| Compound | Space group | Case | Method | Remark | Result |
|---|---|---|---|---|---|
| In5Zn5Mn2Zr12 | R3 | - | ML-r2SCAN | - | ΔEf -0.3 eV per atom |
| Zr5Ge3 on CdSe(0001) | - | - | ML-r2SCAN with HSE06 band edges | this method failed a lab check | ΦBn -0.5 eV |
| In0.625Al0.375As0.75P0.25/Hg0.1875Cd0.8125S on InP(001) | - | - | ML-HSE06 + SOC | this method failed a lab check | valence band offset ΔEv (positive if lower in Hg0.1875Cd0.8125S) 0.9 eV |
| amorphous As–Sb–Se (18 at.% As, 19 at.% Sb and 63 at.% Se) | - | - | an ML model of a learned potential | - | mass density 4.7 g/cm³ |
| CuTaO3 | R-3 | (10-17) surface | an ML model of the study of adsorption in HSE06+D4 (starting from r2SCAN's structures) | - | HSE06-D4 adsorption energy of OH 0.5 eV |
| Pt2BRe7F24 | Pm | (111) surface | ML-r2SCAN+rVV10 | - | surface energy σ 0.5 J/m2 |
| BaTe2(112) [I4/mcm]/Y3Al5O12(110) [Ia-3d] interface | - | - | ML-r2SCAN+rVV10 with HSE06 band edges | - | valence band offset ΔEv (positive if lower in Y3Al5O12) 3.6 eV |
| Ru3TcTaZr8 | P-6m2 | - | ML-r2SCAN | without LO-TO splitting | top zone-centre optical mode 234 1/cm |
| In3AlMgSr5Ba3 | Pmc2_1 | - | ML-r2SCAN | - | ΔEf -0.3 eV per atom |
| K2PuF6 | P21/c | - | ML-r2SCAN | - | conduction-band effective mass 43 m_e |
| VW | C2/m | - | ML-r2SCAN | - | intrinsic resistivity at 300 K 10 μΩ cm |
| Ho4GeO8 | Pnma | oxygen-site vacancy | ML-r2SCAN with HSE06 band edges | further charges may be stable; 4f levels left out | (0/+1) level relative to the valence band maximum 4.0 eV |
| C11H15N3O3 | P2_1 | - | ML-HSE06 | - | estimated energy band gap 4.4 eV |
| Al2MgTe2S2 | R-3m | iron substitutional on aluminum | an ML model of the study of a defect (r2SCAN+rVV10, against HSE06's band edges, with one trapped carrier's self-interaction removed) | further charges may be stable | mid-gap defect formation energy in the most favourable chemical-potential limit 0.7 eV |
| Cu2ZrHfF12 (001) | P-1 | from the bulk band edges | ML-r2SCAN | - | ionization energy 8.3 eV |
| Pd3Pt6Nb2Ti | Immm | - | ML-r2SCAN | - | shear modulus of elasticity 101 GPa |
| Sc3IrSe2 | Immm | - | ML-r2SCAN | - | plasma energy 2.9 eV |
| Sr4C3NF4 | P4_322 | - | ML-HSE06 | - | high-frequency dielectric constant 3.0 |
| PbSnO3/BaHf0.75Ge0.25O3 heterojunction on GdScO3(001) | - | - | an ML model of a dielectric-dependent hybrid + SOC | this method failed a lab check | valence band offset ΔEv (positive if lower in BaHf0.75Ge0.25O3) 0.8 eV |
| AlAs0.8125P0.1875/In0.125Al0.1875Ga0.6875As heterojunction on GaAs(001) | - | - | ML-HSE06 + SOC | this method failed a lab check | valence band offset ΔEv (positive if lower in In0.125Al0.1875Ga0.6875As) -0.6 eV |
| BaSnSb2 | I-42d | (110) surface, from the bulk band edges | ML-r2SCAN | - | ionization energy 3.6 eV |
| BaIn2Te4 | Cccm | - | ML-r2SCAN+rVV10 | - | hole eff. mass 0.7 m_e |
| Al with V in solid solution (600 K) | - | - | ML-r2SCAN | - | free energy of solute segregation to grain boundaries -0.2 eV |
| Rb3GeTe3 (100) | C2/c | - | ML-r2SCAN+rVV10 | - | surface energy σ 0.3 J/m2 |